Output of a DFT surrogate (not calculations).

ML-r²SCAN + SOC run on monoclinic TiHgAg2Te2Se2 (C2) finished: conduction-electron spin splitting = 10.2 meV
ML-r²SCAN+rVV10 run on hexagonal calcium gallium germanide CaGaGe (P6_3/mmc) finished: atomization energy per atom = 3.72 eV/atom
ML-HSE06 + SOC run on InxAl1−xAs (x = 0.75)/InxAl1−xAs (x = 0.5625) heterojunction, coherently strained to (001)-oriented GaSb finished: predicted Eg(In0.75Al0.25As) = 0.62 eV
ML-DFT-r2SCAN run on orthorhombic platinum indium carbide Pt11In6C5 (Pmm2) finished: net magnetic moment μ = 0.000 Bohr magnetons per atom
ML-DFT-r2SCAN run on tetragonal intermetallic TaNi4Ga8 (I4/mmm) finished: absorptive part of the interband relative permittivity at 1.25 eV = 30.6
ML-DFT-PBEsol run on La3CoIn (P63/mmc) finished: mean atomic volume = 27.5 Å^3/atom
ML-DFT-r2SCAN run on Ca2LaMn6Si6 (Cccm) finished: lowest plasma frequency ωp = 1.28 eV
ML-r²SCAN+U+rVV10 run on hexagonal Ni2Ba2CsO2F7 (P6_222) finished: magnetization = 0.042 T
ML-DFT-r2SCAN run on tetragonal strontium zirconium boride SrZrB3 (I4mm) finished: reflectivity for light of wavelength 550 nm = 36.9 %
ML-r²SCAN + SOC run on rhombohedral yttrium magnesium phosphide Y2Mg3P4 (R-3m) finished: valence-band spin-splitting strength αv = 0.0000 eV Å
ML-DFT-r2SCAN run on SrTi9ZnGa2Au4 (Fmm2) finished: imaginary part of the dielectric constant at a wavelength of 633 nm = 20.7
ML-DFT-r2SCAN run on monoclinic Nb3Tb3SeO14 (P2/c), at 300 K finished: lattice thermal conductivity at a grain size of 100 nm = 1.78 W/m·K
ML-r²SCAN+rVV10 shifted to the HSE06 gap run on tetragonal potassium gallium disulfide (I4/mcm) finished: refractive index n in the crystallographic c direction at λ = 589 nm = 2.34
ML-DFT-r2SCAN run on orthorhombic intermetallic Y7Pd2Au (Cmc2_1) finished: reflectivity at the dip wavelength = 42.9 %
ML-r²SCAN+rVV10 run on Ca2La10ZnSb4Te8 (Cmc21) finished: mean sound velocity vm = 2.40 km s⁻¹
ML-r²SCAN shifted to the HSE06 gap run on tetragonal CdMgSi2As4 (I4_1/acd) finished: refractive index in the long-wavelength limit = 3.16
ML-r²SCAN shifted to the HSE06 gap run on rhombohedral lithium tantalum sulfide LiTaS2 (R-3m) finished: RI at 589 nm (polarization ⊥ c) = 4.23
ML-DFT-r2SCAN run on GeW18S35 (P3m1) finished: predicted hydrostatic deformation potential of the lowest direct gap (dE/d ln V) = -0.35 eV
ML-DFT-r2SCAN run on monoclinic Ti2SiN4 (Pm) finished: mean atomic volume = 10.5 Å^3/atom
ML-DFT-r2SCAN run on tetragonal intermetallic Be8Pd (I4/mmm) finished: reflectivity for light of wavelength 650 nm = 54.8 %
ML-DFT-r2SCAN run on rhombohedral calcium chromium hafnium selenide CaCr2HfSe6 (R3) finished: magnon bandwidth W = 59 meV
ML-DFT-r2SCAN run on monoclinic rhodium iridium boride RhIrB (P2_1/m) finished: Fermi-level density of states = 0.567 per eV per atom
ML-r²SCAN+rVV10 run on tetragonal Ca2MgBaSb2O (I4mm), at 300 K finished: lattice thermal conductivity at a grain size of 100 nm = 2.29 W/m·K
ML-DFT-r2SCAN run on orthorhombic Ti2CrSiB4Ir4 (Pmm2) finished: reflectivity at the dip wavelength = 49.9 %